Crystal	Space group	Case	Functional	Remark	Result
1L SnS2/In(101)	-	-	ML-r2SCAN+rVV10	-	unrelaxed work of separation 0.6 J/m²
Pm-3m CsPbCl3(110) on Fd-3m Si(100), fit 2	-	-	ML-r2SCAN+rVV10 with HSE06 band edges	-	valence offset (film less substrate) -0.4 eV
two-layer InSe	-	-	ML-r2SCAN+rVV10	this method failed a lab check	work of separation 0.24 J/m²
monoclinic O11V2W2	P2_1/m	-	ML-r2SCAN	-	bulk modulus 56 GPa
hexagonal AuCo (0001)	P6/mmm	-	ML-r2SCAN	-	adsorption energy of H by r2SCAN 0.1 eV
monoclinic C13H10CuN2O4	P2_1	-	ML-r2SCAN+rVV10	-	estimated band gap 1.7 eV
triclinic B2Hf3Mn15Pt3	P-1	-	ML-r2SCAN	-	shear modulus 82 GPa
ScZrN	P4/mmm	-	ML-r2SCAN, quasi-harmonic to first order	-	mean linear thermal expansion at 300 K by r2SCAN 7 10⁻⁶/K
L21 AsCo2Mn (110)	-	-	ML-r2SCAN	-	adsorption energy of N by r2SCAN -0.7 eV
Fe70P13Ta17 metallic glass	-	-	ML-r2SCAN	a learned potential made the glass	formation energy -0.1 eV/atom
monoclinic F30Fe5Ge3Tl3	C2/m	-	ML-r2SCAN+U	-	bulk modulus 32 GPa
amorphous B7S4Te89	-	-	ML-r2SCAN+rVV10	a learned potential made the glass	density 5.5 g/cm³
orthorhombic AuPdSr	Imma	-	ML-r2SCAN	-	estimated band gap 0.0 eV
InAsO4·H2O	P-1	(20-1) surface	ML-r2SCAN	-	ionization potential 7.7 eV
a-Al0.46Mg0.28Si0.26O1.49	-	-	ML-r2SCAN	a learned potential made the glass	formation energy -3.0 eV/atom
tetragonal BaP2Te2	P4_32_12	-	ML-r2SCAN+rVV10	-	shear modulus 14 GPa